Machine-learning estimates, not calculations

Compound & Method & Interface separation energy [J/m^2] \\
\hline
PdAs₂(100) (Pa3̄) covered by TiB₂(101̄2) (P6/mmm) & surrogate r²SCAN+rVV10 & 3.14 \\
Sc₂C(101̄0) (P3̄m1) covered by Ti(0001) (P6₃/mmc) & surrogate r²SCAN+rVV10 & 2.82 \\